Estimates from a network trained on simulations for real and hypothetical materials

| crystal | symmetry | case | method | remark | result |
|---|---|---|---|---|---|
| amorphous Te32Ga10Se58 | - | - | ML-HSE06 | a learned potential made the glass | estimated energy gap excluding band tails 1.5 eV |
| H14Sr4Zn3 | I4/m | - | ML-r²SCAN | without LO-TO splitting | highest optical phonon frequency at Γ 1625 cm-1 |
| O7SSi2 | Pmn21 | - | ML-r²SCAN | - | low-frequency dielectric constant 4.1 |
| PdTiZr | P63/mmc | (0001) face | ML-r²SCAN | - | surface formation energy 1.8 J/m^2 |
| Zn2V2O7 | C2/c | Al on Zn's site | ML-HSE06 | further charges may be stable | donor level (0/+) above E_v 3.1 eV |
| amorphous La70Hf30 oxide | - | - | ML-r²SCAN | a learned potential made the glass | total dielectric constant (electronic + ionic) 24 |
| HfMnO3 | R3c | (01-15) face | ML-r²SCAN | - | surface formation energy 1.6 J/m^2 |
| GdInPdRh2Ru4 | P2/c | - | ML-PBEsol | - | bulk resistivity at room temperature 43 uOhm cm |
| Ag3Ca2Mg6Re3 | P42/mnm | - | ML-r²SCAN | - | ω_p 3.0 eV |
| CrO3 | P2/m | - | ML-r2SCAN and r2SCAN+rVV10 | - | low-frequency dielectric constant 8 |
| MgAg on AlGaN2(000-1) | - | - | ML-r2SCAN with HSE06 band edges | this method failed a lab check | Φ_Bn 1.8 eV |
| Te-Sb-As glass (24 at.% Sb and 21 at.% As, balance Te) | - | - | ML-r2SCAN+D3 | a learned potential made the glass | energy of formation per atom 0.1 eV per atom |
| Ac2O5Re | Pnma | - | ML-HSE06 | - | estimated band gap 2.4 eV |
| CuPSSbTi3 | P21/m | (001) face | ML-r2SCAN+rVV10 | - | surface formation energy 1.0 J/m^2 |
| CuVO3 | R-3 | Mo on V's site | ML-r2SCAN with HSE06 band edges | further charges may be stable | donor level (0/+) above E_v 1.1 eV |
| AgF6Rb2Zn | R-3m | - | ML-r²SCAN | - | E_f -2.4 eV per atom |
| GeO3Sn | R-3 | O-site vacancy (V(O)) | ML-HSE06 | further charges may be stable | donor level (0/+) above E_v 0.6 eV |
| SiSrON glass (30.8 at.% Si, 5.4 at.% Sr, 57.4 at.% O and 6.4 at.% N) | - | - | ML-r²SCAN | a learned potential made the glass | energy of formation per atom -2.8 eV per atom |
| zinc blende MgTe | - | pair of Mg_Te and Te_Mg antisite defects, charge: 0 | ML-r2SCAN+rVV10 | - | formation energy of a pair of neighbouring anti-site defects 7.6 eV |
| Cu2Mg3SnY3 | R-3 | - | ML-r²SCAN | - | B_0 60 GPa |
| CaLiP | P63mc | - | ML-r²SCAN | - | B_0 51 GPa |
| NiAgGa2 | R-3m | - | ML-r²SCAN | - | ω_p 6.5 eV |
| Cr7Nb6 | R-3m | (0001) face | ML-r²SCAN | - | surface formation energy 2.7 J/m^2 |
| hexagonal Ru2B3(10-10)/InSe(0001) (P-6m2) | - | - | ML-r2SCAN+rVV10 | this method failed a lab check | interfacial work of separation 0.7 J/m^2 |
| Lu5Si3 on top of α-Ga2O3(11-20) | - | - | ML-r²SCAN | - | interfacial energy γ -5.6 J/m^2 |
| O7Rb4Si2Zn | P-1 | - | ML-r²SCAN | - | effective mass of electrons 0.5 m0 |
| Cu(111) bonded to CaO(001) (rock salt type) | - | - | ML-r2SCAN+rVV10 with HSE06 band edges | - | Φ_Bn 2.8 eV |
| trirutile-type Al2O6Te | - | (110) face | ML-r²SCAN | - | ionisation energy 7.7 eV |
| Fm-3m RbF(100) on F-43m CdTe(100) | - | - | ML-r2SCAN+rVV10 with HSE06 band edges | - | E_v(RbF) - E_v(CdTe) -4.0 eV |
| junction between AlxGa1−xP (x = 0.375) and AlP, coherently strained to (110)-oriented GaP | - | - | ML-HSE06 + SOC | this method failed a lab check | E_v(Al0.375Ga0.625P) - E_v(AlP) 0.4 eV |
| I41/a CaZnF4(001) on Pnma BaCu2Se2(100), fit 2 | - | - | ML-r2SCAN+rVV10 with HSE06 band edges | - | E_v(CaZnF4) - E_v(BaCu2Se2) -5.5 eV |
| tantalum lanthanum silicon magnesium oxide glass (La/(Ta+La+Si+Mg) = 0.22, Si/(Ta+La+Si+Mg) = 0.1, Mg/(Ta+La+Si+Mg) = 0.06) | - | - | ML-HSE06 | a learned potential made the glass | estimated E_gap (incl. tail states) 4.9 eV |